Estimated by a model fitted to DFT

ML-r²SCAN+rVV10 predicts that half-Heusler YPtSb(110) grown on cubic CsPbF₃(110) has an ideal work of separation (W_sep) of 1.17 J m-2.